ML estimates for real and hypothetical materials

With an ML model of a learned potential, we obtain for amorphous Te30Si20As9S32Se9 a density ρ of 3.37 g/cc.
Calculations on Al<sub>0.68</sub>Si<sub>0.32</sub>O<sub>0.847</sub>N<sub>0.542</sub> glass with an ML model of a learned potential yield a density ρ of 2.90 g/cc.
Calculations on Ge<sub>0.88</sub>Y<sub>0.09</sub>La<sub>0.03</sub>O<sub>1.611</sub>N<sub>0.22</sub> glass with an ML model of a learned potential yield a density ρ of 3.85 g/cc.
With an ML model of a learned potential, we obtain for amorphous Sr51Si49 oxynitride with 37% N a density ρ of 3.78 g/cc.
With an ML model of a learned potential, we obtain for amorphous Ga88Sr12 oxynitride with 21% N a density ρ of 4.33 g/cc.
With an ML model of a learned potential, we obtain for Ge<sub>17</sub>Si<sub>20</sub>Sb<sub>16</sub>Te<sub>34</sub>Se<sub>13</sub> glass a density ρ of 4.71 g/cc.
Calculations on amorphous Se94Ti6 oxynitride with 22% N with an ML model of a learned potential yield a density ρ of 3.83 g/cc.
Calculations on amorphous Sb31As34Te32Se3 with an ML model of a learned potential yield a density ρ of 5.69 g/cc.